Estimated by a model fitted to DFT

[ML-HSE06] 2H-WSe2 (P63/mmc), Sc on W's site next to interstitial Be: pairing energy for (Sc_W-Be_i)⁰ formed from Sc_W²⁻ + Be_i²⁺ (positive means attraction) = 2.05 eV
[estimated HSE06] zinc oxide, F–N complex (F_O–N_i): pairing energy for (F_O-N_i)⁰ formed from F_O¹⁺ + N_i¹⁻ (positive means attraction) = 1.16 eV